Estimated by a model fitted to DFT

According to estimated r2SCAN+rVV10, trigonal Ta₂C(0001) on top of hexagonal AuSn(0001) has an ideal work of separation (W_sep) of 3.52 J m⁻². According to estimated r2SCAN+rVV10, cubic LaS(100) on top of tetragonal NbP(001) has an ideal work of separation (W_sep) of 2.23 J m⁻².